# Output of a DFT surrogate for known or invented materials

ML-r²SCAN run on AgB7 (#225) finished: modulus of elasticity in shear = 128 GPa
ML-r²SCAN run on BiZn2S2(PS4) (#199) finished: modulus of elasticity in shear = 15.1 GPa
ML-r²SCAN run on KEuSiS4 (#71) finished: modulus of elasticity in shear = 13.0 GPa
ML-GGA-PBEsol run on BaReO3 (#221) finished: modulus of elasticity in shear = 108 GPa
ML-r2SCAN+U run on Nb3NiS3F11 (#59) finished: modulus of elasticity in shear = 16.5 GPa
ML-r²SCAN run on La7Sn3N2 (#65) finished: modulus of elasticity in shear = 33.5 GPa
ML-r²SCAN run on WMnB2 (#38) finished: modulus of elasticity in shear = 199 GPa
ML-r²SCAN run on Cd2Zn3O5 (P3m1) finished: modulus of elasticity in shear = 25.7 GPa
ML-r²SCAN run on La7PtNb24O72 (#1) finished: modulus of elasticity in shear = 56 GPa
ML-r²SCAN run on Ba3Y2Ge3O12 (#230) finished: modulus of elasticity in shear = 51 GPa
ML-r2SCAN+rVV10 run on TiNb3MoO10 (P-31m) finished: modulus of elasticity in shear = 93 GPa
ML-r²SCAN run on Co3ZnAl2 (#164) finished: modulus of elasticity in shear = 115 GPa
ML-r²SCAN run on Sc8IrAg2 (#12) finished: modulus of elasticity in shear = 37.2 GPa
ML-r²SCAN run on MgZn3Fe8Te2Se10 (#2) finished: modulus of elasticity in shear = 19.1 GPa
ML-r²SCAN run on In2Co2AsIr2B4 (#69) finished: modulus of elasticity in shear = 55 GPa
ML-r²SCAN run on Y2GeS (#129) finished: modulus of elasticity in shear = 52 GPa
ML-r²SCAN run on Y4Mg3Ga (#123) finished: modulus of elasticity in shear = 29.2 GPa
ML-r²SCAN run on Sc3SnN (#167) finished: modulus of elasticity in shear = 70 GPa
ML-r2SCAN+rVV10 run on Sb2SiSe7 (#2) finished: modulus of elasticity in shear = 8.8 GPa
ML-r2SCAN+U run on Mg11Mn7V6O24 (#2) finished: modulus of elasticity in shear = 102 GPa
ML-r²SCAN run on TiFeP2 (#194) finished: modulus of elasticity in shear = 104 GPa
ML-r²SCAN run on Ti2Co3Ga (#164) finished: modulus of elasticity in shear = 104 GPa
ML-r²SCAN run on TiPt3Al2 (C2/m) finished: modulus of elasticity in shear = 76 GPa
ML-r²SCAN run on ScRh3Ga2 (#164) finished: modulus of elasticity in shear = 78 GPa